Mg3CdSe4 (P-43m), Co dopant on a Mg site (CoMg)
functional: an ML model of the study of a defect (r2SCAN+rVV10, against HSE06's band edges)
remark: further charges may be stable
defect formation energy E_f (EF at midgap, most favorable chemical potentials): 0.3 eV

BiFeO3 (Pnma), (100) surface, from the bulk band edges
functional: ML-r²SCAN
IP: 5.9 eV

film of fluorite ThO2(111) on hexagonal CuI(0001)A
functional: ML-r2SCAN+rVV10 with HSE06 band edges
valence band lineup (film measured from the substrate): -2.4 eV

LaScO3–KTaO3 heterointerface (substrate: YScO3(001))
functional: an ML model of a dielectric-dependent hybrid+SOC
remark: this method failed a lab check
valence band lineup (first layer measured from the second layer): 0.2 eV

NiBe (P4/mmm), (201) surface
functional: ML-r²SCAN
surface formation energy: 2.7 J/m^2

Ba6TiZnTe2P4 (Cmc21), 300 K
functional: ML-r2SCAN+rVV10
lattice thermal conductivity κ_pure of isotopically pure material: 1.4 W/(m·K)

monolayer MoTe2/Pd(100) interface
functional: ML-r2SCAN+rVV10
rigid work of separation: 1.7 J/m^2

Zn8InGaSbP9 (F-43m)
functional: ML-r²SCAN
clamped-ion permittivity ε∞ computed with the r2SCAN functional: 10

amorphous Sb45Zn31Mg24 oxide
functional: ML-r2SCAN+rVV10
remark: a learned potential made the glass
E_form: -1.9 eV per atom

K3OsN3 (Cmcm)
functional: ML-r²SCAN
bulk elastic modulus: 36 GPa

AlInTe3 (R3m)
functional: ML-r2SCAN+rVV10, quasi-harmonic to first order
mean linear thermal expansion coefficient at 300 K from r2SCAN: 9 ppm/K

Mg3Ga6Cu3Re4Os2 (Pnma)
functional: ML-r²SCAN
plasma frequency: 2.4 eV

SbRuO3 (Cm)
functional: ML-r²SCAN
estimated band gap: 0.0 eV

a-Ta0.59Sc0.2Ti0.14Si0.07O2.195
functional: ML-r²SCAN
remark: a learned potential made the glass
dielectric constant κ (static): 18

Ti5NbMn6 (Immm)
functional: ML-r²SCAN
plasma frequency: 4.7 eV

Nb4CuSi (R-3)
functional: ML-r²SCAN
plasma frequency: 2.8 eV

K2SnTe2 (Ibam)
functional: ML-TASK
estimated band gap: 2.1 eV

a-Ge0.31Te0.27Se0.42
functional: ML-r2SCAN+rVV10
remark: a learned potential made the glass
E_form: -0.1 eV per atom

Cs3BS3 (P21/c)
functional: ML-HSE06
high-frequency dielectric constant: 3.3

Sm3Lu (P-1)
functional: ML-r²SCAN
E_form: 0.0 eV per atom

Mo (Im-3m), dilute Zn solute
functional: ML-r²SCAN
dissolution energy from the elemental solute: 0.5 eV

Mo3S4 on SiGe(001)
functional: ML-r²SCAN
interface energy per unit area: 0.8 J/m^2

BaZr0.75Ti0.25O3–SrTiO3 heterointerface (substrate: SrTiO3(001))
functional: an ML model of a dielectric-dependent hybrid+SOC
remark: this method failed a lab check
conduction band lineup (second layer measured from the first layer): -0.5 eV

amorphous silicon boron oxynitride (B/(Si+B) = 0.15, N/(N+O) = 0.93)
functional: ML-r2SCAN with HSE06's shift
remark: a learned potential made the glass; this method failed a lab check
estimated Eg (Tauc): 4.4 eV

VPt (Pnma)
functional: ML-r²SCAN
resistivity ρ at 300 K: 39 uOhm cm

crystalline TaOs/amorphous ZrO2, with 2 interfacial O atoms per nm²
functional: ML-r²SCAN
remark: a learned potential made the glass; this method failed a lab check
effective work function (EWF): 4.1 eV

cubic GaP(110) grown on rhombohedral Al2O3(0001)
functional: ML-r2SCAN+rVV10
remark: this method failed a lab check
interfacial work of separation: 0.7 J/m^2

Rb2GeBr2F4 (I4/mmm)
functional: ML-r2SCAN+rVV10
estimated band gap: 4.2 eV

W5C6 (P6322)
functional: ML-r²SCAN
estimated band gap: 0.0 eV

ZnMg2O3 (Immm), (103) facet
functional: ML-r²SCAN
surface formation energy: 1.0 J/m^2

YZn5 (P6/mmm), (10-10) surface
functional: an ML model of the study of adsorption in HSE06+D4 (starting from r2SCAN's structures)
HSE06-D4 adsorption energy of CO: -1.8 eV

SrEuGaSiO6 (P21/m)
functional: ML-PBE0
remark: without LO-TO splitting
highest Γ-point phonon frequency: 969 1/cm